According to ML-HSE, Ca2GeAuSn2 (P3m1) has an estimated band gap of 0.00 eV.
At the ML-HSE level, Al7CoGd8O24 (P-1) shows an estimated band gap of 4.78 eV.
At the ML-HSEsol level, BeS (P3121) shows an estimated band gap of 4.10 eV.
At the ML-GW (G0W0@r2SCAN) level, ordered Sn0.25Ge0.25Si0.5 (I-42d) shows an estimated band gap of 1.12 eV.
According to ML-HSE, Y14Sb7Te3S15 (P3221) has an estimated band gap of 0.00 eV.
At the ML-HSE level, SiTe2Se2 (P1) shows an estimated band gap of 1.19 eV.
According to ML-HSE, Hf3Ba8Sb4O24 (Cmmm) has an estimated band gap of 4.95 eV.
According to ML-HSE06+D3, SbGeSe3 (P21/c) has an estimated band gap of 1.51 eV.
At the ML-HSE level, Ge7H3AgN2O6 (C2/c) shows an estimated band gap of 3.22 eV.
According to ML-DD-r2SCANH with spin-orbit coupling, C4H4O3N2 (P212121) has an estimated band gap of 6.48 eV.
At the ML-GW (G0W0@r2SCAN) level, Ca3K2I8 (C2/m) shows an estimated band gap of 6.53 eV.
At the ML-HSE level, Ti2CrCa2P2O2 (I4/mmm) shows an estimated band gap of 0.00 eV.
At the ML-HSE level, YNa2SbTe4 (P2/m) shows an estimated band gap of 1.62 eV.
At the ML-HSE level, BaAl2O7Sc2 (P2/m) shows an estimated band gap of 5.66 eV.
At the ML-HSE06 with spin-orbit coupling level, ordered ZnTe0.5S0.5 (I-42d) shows an estimated band gap of 2.41 eV.
At the ML-HSE level, BaSn(PO4)2 (P21/c) shows an estimated band gap of 5.97 eV.
According to ML-HSE, Cr2SiSe5 (P21/m) has an estimated band gap of 1.22 eV.
At the ML-HSE level, V2CaPBr3 (P4/mmm) shows an estimated band gap of 1.96 eV.
At the ML-HSE level, BiCeLiS4 (Imma) shows an estimated band gap of 1.71 eV.
According to ML-HSE, SrAg2Sb2 (P4/nmm) has an estimated band gap of 0.00 eV.
According to ML-HSE, EuKAsTe3 (P21/c) has an estimated band gap of 1.23 eV.
At the ML-DD-r2SCANH with spin-orbit coupling level, ZnNa2GeS4 (Pc) shows an estimated band gap of 4.65 eV.
At the ML-HSE level, Al2KB28 (P1) shows an estimated band gap of 0.46 eV.
According to ML-HSE, MnAg2F6 (P-3) has an estimated band gap of 3.06 eV.
According to ML-HSE, AcBiTl2Se4 (P6322) has an estimated band gap of 1.09 eV.
At the ML-HSE level, KGeSbTe3 (P21/m) shows an estimated band gap of 1.03 eV.
At the ML-HSE level, LuAl23GePb5O48 (P1) shows an estimated band gap of 3.22 eV.
At the ML-HSE06+D3 level, AlTmTe3 (Ama2) (remark: 4f levels left out) shows an estimated band gap of 1.68 eV.
According to ML-HSE, H20C9Se3N28F20 (P21/c) has an estimated band gap of 4.80 eV.
At the ML-HSE level, Cs2OBr4 (P21212) shows an estimated band gap of 3.13 eV.
According to ML-HSE, Pb3Rh4MnLa2 (P-4m2) has an estimated band gap of 0.00 eV.
At the ML-HSE level, Ag3Co2Si3 (P21/c) shows an estimated band gap of 0.00 eV.